Estimates for ideal, clean interfaces

Zn(0001)/PtCoO₂(112̄0) interface by ML-r²SCAN+rVV10 (remark: this method has passed no lab check, and failed one on pairs that react) -> reversible work per unit area to separate the interface into two free surfaces 2.2 J m-2
cubic TiIr₃(100)/hexagonal Ru(101̄1) by ML-r²SCAN+rVV10 -> work per unit area to separate the interface into two free surfaces 5.7 J m-2
tetragonal Sr₂Nb₅O₉(001)/InSe(0001) (P6̄m2) by ML-r²SCAN+rVV10 (remark: this method failed a lab check: work of separation) -> work per unit area to separate the interface into two free surfaces 0.9 J m-2
hexagonal HfB₂(101̄1)/orthorhombic Rh₂S₃(001) by ML-r²SCAN+rVV10 (remark: this method failed a lab check: work of separation) -> work per unit area to separate the interface into two free surfaces 2.7 J m-2
fcc Rh(100)/cubic Nb₃Ge(100) by ML-r²SCAN+rVV10 -> work per unit area to separate the interface into two free surfaces 5.4 J m-2
hexagonal TiB₂(101̄1)/bcc Mo(111) by ML-r²SCAN+rVV10 -> work per unit area to separate the interface into two free surfaces 4 J m-2
TiN(001)/SrO(110) interface by ML-r²SCAN+rVV10 (remark: this method failed a lab check: a work of adhesion's change between two substrates) -> reversible work per unit area to separate the interface into two free surfaces 1.4 J m-2
NiAl(110)/Al-terminated V₂AlC(0001) interface by ML-r²SCAN+rVV10 (remark: this method has passed no lab check, and failed one on pairs that react) -> reversible work per unit area to separate the interface into two free surfaces 3.1 J m-2
P-3m1 SiTe2(01-11) on Cmcm CaAg(010) by ML-r²SCAN+rVV10 -> work per unit area to separate the interface into two free surfaces 1.7 J m-2
fcc Pt(110)/monoclinic MoO₂(101̄) by ML-r²SCAN+rVV10 -> work per unit area to separate the interface into two free surfaces 2.1 J m-2
tetragonal Ga₂AsP(100) [zincblende (110)]/sulvanite-type Cu₃VSe₄(110) by ML-r²SCAN+rVV10 -> work per unit area to separate the interface into two free surfaces 0.9 J m-2
hexagonal YB₂(101̄1)/CsCl-type TlCl(110) by ML-r²SCAN+rVV10 (remark: this method failed a lab check: work of separation) -> work per unit area to separate the interface into two free surfaces 1.1 J m-2
rhombohedral NaInS₂(101̄4)/cubic KCl(100) by ML-r²SCAN+rVV10 -> work per unit area to separate the interface into two free surfaces 0.3 J m-2
R-3 In6WO12(0001) on R-3m KLaTe2(01-12) by ML-r²SCAN+rVV10 -> work per unit area to separate the interface into two free surfaces 1 J m-2
cubic LaSn₃(111)/cubic SrMg(111) by ML-r²SCAN+rVV10 -> work per unit area to separate the interface into two free surfaces 1.4 J m-2
tetragonal Ir₃Si(110)/tetragonal Hf₂Ge(101) by ML-r²SCAN+rVV10 -> work per unit area to separate the interface into two free surfaces 5.5 J m-2
Ba(110)/NbC(110) interface by ML-r²SCAN+rVV10 (remark: this method has passed no lab check, and failed one on pairs that react) -> reversible work per unit area to separate the interface into two free surfaces 2.3 J m-2
hexagonal Hf₅Si₃(0001)/trigonal SiTe₂(0001) by ML-r²SCAN+rVV10 -> work per unit area to separate the interface into two free surfaces 2.7 J m-2
Fm-3m VN(100) on I-4 ZnIn2Se4(100) by ML-r²SCAN+rVV10 (remark: this method failed a lab check: work of separation) -> work per unit area to separate the interface into two free surfaces 0.5 J m-2
cubic La(111)/α-Ti₃SiC₂(101̄2) by ML-r²SCAN+rVV10 -> work per unit area to separate the interface into two free surfaces 2.7 J m-2
Fm-3m ScS(100) on Pm-3m CsPbCl3(100) by ML-r²SCAN+rVV10 (remark: this method failed a lab check: work of separation) -> work per unit area to separate the interface into two free surfaces 0.6 J m-2
hexagonal Co(0001)/tetragonal WSi₂(101) by ML-r²SCAN+rVV10 -> work per unit area to separate the interface into two free surfaces 4.3 J m-2
L21 Co₂FeAl(110)/oP₁₀-CrB₄(101) by ML-r²SCAN+rVV10 -> work per unit area to separate the interface into two free surfaces 4 J m-2
monoclinic Cu₂SiS₃(010)/monoclinic HfSe₃(101̄) by ML-r²SCAN+rVV10 -> work per unit area to separate the interface into two free surfaces 0.6 J m-2
marcasite-type CuSe₂(010)/CaCu5-type YCo₅(101̄0) by ML-r²SCAN+rVV10 -> work per unit area to separate the interface into two free surfaces 2.9 J m-2
tetragonal ZnGa₂Te₄(100)/cubic SrF₂(110) by ML-r²SCAN+rVV10 -> work per unit area to separate the interface into two free surfaces 0.2 J m-2
cubic CoAl(100)/CsCl-type HoHg(110) by ML-r²SCAN+rVV10 -> work per unit area to separate the interface into two free surfaces 3.6 J m-2
rhombohedral Ni₃S₂(213̄1)/rhombohedral As(0001) by ML-r²SCAN+rVV10 -> work per unit area to separate the interface into two free surfaces 0.3 J m-2
I-42d CuBSe2(101) on R-3 MgTiO3(01-12) by ML-r²SCAN+rVV10 -> work per unit area to separate the interface into two free surfaces 0.7 J m-2
cubic BaSnO₃(110)/cubic TiPtGe(100) by ML-r²SCAN+rVV10 -> work per unit area to separate the interface into two free surfaces 2.5 J m-2
cubic RuAl(100)/cubic ZrMo₂(100) by ML-r²SCAN+rVV10 -> work per unit area to separate the interface into two free surfaces 5.6 J m-2
hexagonal Tm(101̄1)/hexagonal Re(101̄0) by ML-r²SCAN+rVV10 -> work per unit area to separate the interface into two free surfaces 3.9 J m-2